Estimated by a model fitted to DFT

| Crystal | Method | Remark | Ideal work of separation [J/m²] |
|---|---|---|---|
| P63/mmc PtSn(10-11) on I41/amd Mo2N(101) | ML-estimated r2SCAN+rVV10 | - | 3.86 |
| D03-ordered Fe₃Al(100) on top of cubic CdS(100) | ML-estimated r2SCAN+rVV10 | this method failed a lab check: work of separation | 2.29 |
| hexagonal Zr₅Al₃C(10-10) on top of cubic CoCr₂O₄(110) | ML-estimated r2SCAN+rVV10 | this method failed a lab check: work of separation | 3.27 |
| trigonal TiSe₂(0001) on top of trigonal MgCl₂(0001) | ML-estimated r2SCAN+rVV10 | this method failed a lab check: work of separation | 0.23 |